# Learned estimates of DFT results for materials that may not exist

ML-r2SCAN+rVV10 run on orthorhombic nickel monosilicide (001) on pyrochlore lutetium stannate (110) (remark: this method failed a lab check) finished: work of separation = 1.84 J/m2
ML-r2SCAN+rVV10 run on Fd-3m TiW(100) [bcc (100)] on R-3m Sb2Te2Se(0001) (remark: this method failed a lab check) finished: work of separation = 2.30 J/m2